Neural-network predictions for materials that may not exist (not simulated directly).

Q: What does ML-r²SCAN give for ScTi2PN (space group C2/c, #15)?
A: The bulk modulus is 161 GPa.